Machine-learning estimates, not calculations

{"formula": "I4/mmm In(101) on Ibam SiSe2(100)", "xc": "surrogate r2SCAN+rVV10", "remark": "this method failed a lab check: work of separation", "interfacial work of separation [J m-2]": 0.2}
{"formula": "CuAu (001) (P4/mmm) grown on InSe (0001) (R3m)", "xc": "surrogate r2SCAN+rVV10", "remark": "this method failed a lab check: work of separation", "interfacial work of separation [J m-2]": 0.99}
{"formula": "Tc (0001) (P63/mmc) grown on SnNb2O6 (100) (C2/c)", "xc": "surrogate r2SCAN+rVV10", "remark": "this method failed a lab check: work of separation", "interfacial work of separation [J m-2]": 1.39}
{"formula": "Ni3S2 (21-31) (R32) grown on W (110) (Pm-3n)", "xc": "surrogate r2SCAN+rVV10", "interfacial work of separation [J m-2]": 3.53}